Approximate values from a learned model (not simulated directly).

| crystal | symmetry | method | estimated E_g [eV] |
|---|---|---|---|
| TiZnBi5Sb9O24 | P1 | ML-HSE06 hybrid DFT | 3.19 |
| Ni5PtO8 | Immm | ML-HSE06 hybrid DFT | 0.04 |
| NbInAg4GeO8 | C2/c | ML-HSE06 hybrid DFT | 2.10 |
| LiGa2AsO2 | I-4m2 | ML-G0W0 with spin-orbit coupling | 1.82 |
| TiPtGa | P-1 | ML-HSE06 hybrid DFT | 0.00 |
| Ag4Ga4Si7Te12S4 | P-4 | ML-HSE06 hybrid DFT | 1.69 |
| NaMn4V2Si3PdO16 | Imma | ML-HSE06 hybrid DFT | 1.75 |
| Sr11LaAg6Mo6O36 | P1 | ML-HSE06 hybrid DFT | 1.12 |
| Li2Ag3Zn2AlF12 | I41/a | ML-HSE06 hybrid DFT | 3.97 |
| Rb3Ca4ThI9Br6 | P-1 | ML-HSE06 hybrid DFT | 4.32 |
| Cr2As5O16 | P2/c | ML-HSE06 hybrid DFT | 0.50 |
| Ti6C2O3N | C2/m | ML-HSE06 hybrid DFT | 0.00 |